Estimated by a model fitted to DFT

formula & case & theory & complex binding energy (isolated defects minus complex) for Nb_Hf[+1] + Li_i[+1] → (Nb_Hf–Li_i)[+2] [eV] \\
\hline
monoclinic HfO2 & Li in an interstitial position complexed with Nb at the Hf position & ML-predicted HSE & -0.09 \\